Machine-learning estimates, not calculations

Calculations on HoTe(100) (Fm-3m) on top of SrTiO3(110) (Pm-3m) with surrogate r²SCAN+rVV10 (remark: this method failed a lab check: work of separation) yield a work of separation of 1.08 J/m².